ML estimates for real and hypothetical materials.

[ML-HSE06+SOC] MgS/Si₁₋ₓGeₓ (x = 0.0625) heterojunction, coherently strained to (110)-oriented InAs (remark: this method failed a lab check): hole barrier from the first layer into the second = -2.09 eV
[ML-r2SCAN+rVV10] tetragonal TcFe₂B in I4̄, #82: shear modulus = 97 GPa